monoclinic arsenic telluride (001) with a CsCl-type TiTc(110) overlayer; ML-r2SCAN+rVV10 with HSE06 band edges (remark: this method failed a lab check); hole barrier 0.5 eV
tetragonal zinc fluoride (100) with a tetragonal zirconium trialuminide (101) overlayer; ML-r2SCAN+rVV10 with HSE06 band edges (remark: this method failed a lab check); hole barrier 5.0 eV
cubic carbon(110) with a cubic titanium carbide (100) overlayer, coincidence cell 2; ML-r2SCAN+rVV10 with HSE06 band edges (remark: this method failed a lab check); hole barrier 1.3 eV
orthorhombic calcium zirconate (010) with an oP10-CrB4(101) overlayer; ML-r2SCAN+rVV10 with HSE06 band edges (remark: this method failed a lab check); hole barrier 3.6 eV
ferroelectric orthorhombic hafnium oxide (210) with a CsCl-type HoRh(110) overlayer; ML-r2SCAN+rVV10 with HSE06 band edges (remark: this method failed a lab check; 4f levels left out); hole barrier 4.4 eV
cubic copper tantalum sulfide (100) with a cubic nickel monoaluminide (110) overlayer, coincidence cell 2; ML-r2SCAN+rVV10 with HSE06 band edges (remark: this method failed a lab check); hole barrier 1.6 eV
rock-salt strontium polonide (100) with a CsCl-type PrMg(110) overlayer; ML-r2SCAN+rVV10 with HSE06 band edges (remark: this method failed a lab check; 4f levels left out); hole barrier 1.3 eV
Cmcm NiB(110) on C2221 BaNb2O6(001); ML-r2SCAN+rVV10 with HSE06 band edges (remark: this method failed a lab check); hole barrier 3.7 eV
cubic TiPtSn(100) with an α-Al(100) overlayer; ML-r2SCAN+rVV10 with HSE06 band edges (remark: this method failed a lab check); hole barrier 0.6 eV
Fm-3m YB12(100) on P-4m2 InGaAs2(001) [zincblende (100)]; ML-r2SCAN+rVV10 with HSE06 band edges (remark: this method failed a lab check); hole barrier 0.5 eV
P63/mmc Zn(0001) on P21/c LaNbS4(001); ML-r2SCAN+rVV10 with HSE06 band edges (remark: this method failed a lab check); hole barrier 1.7 eV
P6/mmm TaB2(10-11) on I-4 Cu2ZnGeTe4(001); ML-r2SCAN+rVV10 with HSE06 band edges (remark: this method failed a lab check); hole barrier 0.2 eV